These calculated values have been blurred a little, so none is exact

When a complex of a H interstitial and substitutional Al on the Hf site in baddeleyite-type HfO2 is calculated with approximate DFT-HSE06 (remark: the host may rearrange around Al_Hf(+1)), the binding energy (positive if they attract) (Fermi level at the host's own trapped hole's level) is 0.2 eV.